Estimated by a model fitted to DFT

Compound  Symmetry  System  Theory  Result
zinc-blende AlAs  -  interstitial Au atom with charge +1  ML-estimated HSE06  rate-limiting migration barrier 0.42 eV
ZnTe  -  He interstitial with charge 0, zinc-blende  ML-r2SCAN  migration enthalpy 0.66 eV
bixbyite Sc2O3  -  interstitial Ge atom [0]  ML-predicted r2SCAN  long-range migration barrier 0.99 eV
ZrO2  P42/nmc  S migration by the vacancy mechanism, tetragonal, on O's site, paired with a vacancy of O, charge +2  estimated r2SCAN  migration energy 1.64 eV
zinc-blende GaSb  -  P interstitial in the +1 charge state  ML-r2SCAN  migration enthalpy 0.63 eV
HfO2  P21/c  Co in interstitial configuration carrying total charge +1, monoclinic  surrogate r2SCAN  migration barrier 2.95 eV
C  Fd-3m  interstitial Ag, q = 0, diamond-cubic  surrogate r2SCAN  rate-limiting migration barrier 1.78 eV
ZnSe  F-43m  C migration by the vacancy mechanism, zinc-blende, on Zn's site, paired with a vacancy of Zn, charge 0  ML-HSE06  kinetic barrier to long-range diffusion 2.4 eV
SiC  F-43m  S hopping via vacancies, 3C, on Si's site, paired with a vacancy of Si, charge -2  ML-estimated r2SCAN  migration barrier 4.52 eV
ZnS  -  Te_S + V_S complex, q = +2, zinc-blende  ML-predicted r2SCAN  long-range migration barrier 2.05 eV
Si2N2O  Cmc21  Cu interstitial with charge -1, orthorhombic  ML-r2SCAN  migration barrier 0.42 eV
LiTaO3  -  S on the O site paired with a O vacancy in charge state 0, rhombohedral  ML-r2SCAN  rate-limiting migration barrier 3.44 eV
α-quartz SiO2  -  Cu interstitial [0]  ML-predicted HSE06  diffusion barrier 0.08 eV
ZnO  P63mc  Si migration by the vacancy mechanism, wurtzite, on Zn's site, paired with a vacancy of Zn, charge -2  estimated r2SCAN  migration barrier 2.11 eV